Output of a DFT surrogate for materials that may not exist (not simulated directly):

With ML-r2SCAN+rVV10, we obtain for ZrSe2 monolayer in contact with VTe2 an unrelaxed W_sep of 0.28 J/m2. With an ML model of the study of a defect (r2SCAN, against HSE06's band edges), we obtain for the Fe interstitial in GaNb3O9 (Pmc2_1) (remark: further charges may be stable) a defect formation energy E_f (EF at midgap, most favorable chemical potentials) of -2.09 eV. With ML-DFT (PBEsol), we obtain for BaV6S8 (P-6) a ΔEf of -1.22 eV/atom. With ML-DFT (r2SCAN), we obtain for SnMoIr3Os (P2/m) a B0 of 294 GPa. With ML-DFT (r2SCAN), we obtain for a neutral Ni vacancy in MgHf2Ni9 (P4/mmm) (under nickel-rich conditions) an E_form of 1.34 eV. Calculations on Sc12Tl2Sn3Sb3S4 (C2/m) with ML-DFT (r2SCAN) yield an ωp of 2.23 eV. With ML-DFT (r2SCAN), we obtain for Na2HfGeO5 (P2_1/c) (remark: without LO-TO splitting) a highest Γ-point phonon frequency of 888 cm⁻¹. Calculations on CuZn2(TaO4)2 (P-1) with ML-DFT (r2SCAN) (remark: without LO-TO splitting) yield a highest Γ-point phonon frequency of 825 cm⁻¹. With ML-r2SCAN+rVV10, we obtain for amorphous scandium-tin-arsenic-selenium (44 at.% Sc, 15 at.% Sn, 22 at.% As and 19 at.% Se) (remark: a learned potential made the glass) a mass density of 4.81 g/cm3. With ML-r2SCAN with HSE06 band edges, we obtain for a Pd interstitial in Ca2PdS4 (Pbam) (remark: further charges may be stable) a trap level Et − Ev (0/+) of 0.69 eV. With ML-hybrid DFT (HSE06), we obtain for Mo on the As site in SrAs2 (Pc) (remark: further charges may be stable) a trap level Et − Ev (0/+) of 0.42 eV. Calculations on monolayer SnSe on Sn(100) with ML-r2SCAN+rVV10 with HSE06 band edges (remark: this method failed a lab check) yield a φBn of 0.72 eV.